Estimates from a network trained on simulations for materials that may not exist (not calculations).

compound & symmetry & functional & result \\
\hline
ScRhAgSr & F-43m & ML-DFT (r2SCAN) & optical dielectric constant (real part, 633 nm) -4.4 \\
TiPtP & P-62m & ML-DFT (r2SCAN) & DOS at the Fermi level (SOC included) 0.587 per eV per atom \\